crystal, space group, theory, formation energy per atom [eV atom⁻¹]
Cu2Ga4Ta2Zr4B3, P4/m, ML-DFT (r2SCAN), -0.62
AuNi4N, C2/c, ML-DFT (r2SCAN), 0.06
Al4V3Sc2, Pnma, ML-DFT (r2SCAN), -0.35
Mo7TaHf4, R-3m, ML-DFT (r2SCAN), -0.16
Cd14TiGd2Ce2Cs4Se24, P2/m, ML-r²SCAN+rVV10, -1.17
Ho2TeO5, C2/m, ML-DFT (r2SCAN), -2.84
Co3PbSSe4F, C2/m, ML-HSE06+D3, -0.62
Sr8Rh2Au, P41212, ML-DFT (r2SCAN), -0.27
Al6PtBa2, Amm2, ML-r²SCAN+rVV10, -0.46
PdRhGe, Pnma, ML-DFT (r2SCAN), -0.50
SrFe2O10V2, C222_1, ML-r²SCAN+U, -2.09
Bi2La2Se3S3, P-4, ML-HSE06+D3, -1.40
Tl2Si7GeOsO21, P-1, ML-DFT (r2SCAN), -2.33
Zn3SiO, P63cm, ML-hybrid DFT (HSE06), -0.49
AgTiZr2N, P4/mmm, ML-DFT (r2SCAN), -0.85
Pd4Ge3As9, R3, ML-DFT (r2SCAN), -0.22
Ca9PuH29Ir16, P1, ML-DFT (r2SCAN), -0.44
CoCrTa2Am4O12, C2/m, ML-r²SCAN+U, -3.05
WTi2, P-3m1, ML-DFT (PBEsol), 0.03
ordered Ba1.75Sr0.25Au17, P31m, ML-DFT (r2SCAN), -0.30
BiIrSm4, I4mm, ML-DFT (r2SCAN), -0.74
Mg8Ga4Ge2Pt3, F-43m, ML-DFT (r2SCAN), -0.49
ScPbCsCl6, P4_2/nmc, ML-r²SCAN+rVV10, -2.13
Pd3MgCa2, R-3m, ML-DFT (r2SCAN), -0.69